{"compound": "Ni4Be8Si", "space_group": "I4/m", "method": "ML-r²SCAN", "bulk modulus B [GPa]": 174}
{"compound": "Ba15SrAl7Rh14", "space_group": "Immm", "method": "ML-r²SCAN", "intraband plasma frequency [eV]": 1.91}
{"compound": "Y3CuGeSe7", "space_group": "P63", "method": "ML-HSE06", "predicted band gap E_g [eV]": 2.11}
{"compound": "RbSrLuS3", "space_group": "Pnma", "system": "(112) surface plane", "method": "ML-r²SCAN", "γ_surf [J m-2]": 0.54}